yttrium lanthanum aluminum oxide (Y2LaAlO6) (P21/c, #14)
functional: ML-HSE06
birefringence: 0.042